Task: estimate the ML model of the study of a defect (r2SCAN, against HSE06's band edges, with one trapped carrier's self-interaction removed) result for N on O's site in NaPtRhO4 (Pnma) (remark: further charges may be stable).
Answer: defect's formation energy in mid-gap, under the growth that favours it 2.7 eV

Q: What does ML-DFT-r2SCAN give for the (20-21) facet of Ni6Ca2P3 (P-62m)?
A: The surface energy is 1.4 J/m2.

Task: estimate the ML-DFT-r2SCAN result for the (001) facet of Ga5Ca4As (Cm).
Answer: work function 2.9 eV

Q: What does ML-DFT-HSE06 give for amorphous Sr53As30Ta17 oxynitride with 18% N (remark: a learned potential made the glass)?
A: The estimated gap with tail states is 4.0 eV.

Q: What does ML-DFT-r2SCAN give for HfRu on amorphous Al2O3 with 2 O/nm² between them (remark: a learned potential made the glass; this method failed a lab check)?
A: The effective work function is 3.9 eV.

Q: What does ML-DFT-r2SCAN give for the (210) facet of Sn5In4Mg (P4/mmm)?
A: The surface energy is 0.4 J/m2.

Task: estimate the ML-DFT-r2SCAN result for Pd and Zn on each other's sites in ZnPd (I41/a) (charge: 0).
Answer: energy to exchange two nearby atoms 1.2 eV

Task: estimate the ML-r2SCAN+rVV10 result for Sb12Se19 (C2/m).
Answer: formation energy -0.3 eV/atom

Task: estimate the ML-GW (G0W0 from r2SCAN) result for Al7CoO12 (R-3).
Answer: estimated band gap 4.7 eV

Q: What does ML-r2SCAN+rVV10 give for C2H2CdIN3S (Pbcn)?
A: The electron effective mass is 3 m_e.

Q: What does ML-DFT-r2SCAN give for Pd2Mg12La7Ca9 (P4/mmm)?
A: The resistivity at 300 K is 82 μΩ cm.

Task: estimate the ML-DFT-r2SCAN result for BeZn2GeF2 (P6_3/mmc) (remark: without LO-TO splitting).
Answer: highest zone-center phonon 690 cm-1

Task: estimate the ML-r2SCAN with HSE06's shift result for tin zinc aluminum lanthanum oxide glass (Sn0.53Zn0.21Al0.16La0.1O1.66) (remark: a learned potential made the glass; this method failed a lab check).
Answer: estimated Tauc gap 2.9 eV

Q: What does ML-r2SCAN with HSE06's shift give for amorphous Si45Al31La24 oxynitride with 14% N (remark: a learned potential made the glass; this method failed a lab check)?
A: The estimated Tauc gap is 5.4 eV.

Q: What does ML-DFT-HSE06 give for the (100) facet of BiOS (P2_1/m) (from the bulk band edges)?
A: The ionization potential is 5.3 eV.

Q: What does ML-DFT-r2SCAN give for the (010) surface of ZrAg5Al (Cmmm)?
A: The work function is 4.3 eV.